Estimates, from a fitted model

For each compound: ML-estimated elastic stiffness c_33 [GPa]; ML-estimated formation enthalpy [eV/atom]
Cs2O0.98S0.02, 36.2, -1.2
TiB1.8912O0.0788, 460, -1.1
KLiO4Se, 56, -1.7
minrecordite CaZnC2O6, 119, -2.1